Values estimated by a neural network for known or invented materials

At the ML-r2SCAN with HSE06 band edges level, interstitial H in Sc2(CN2)3 (R-3c) (in the growth that favours it most) (remark: further charges may be stable) shows a defect formation energy at the valence band maximum (q = 0) of 2.38 eV.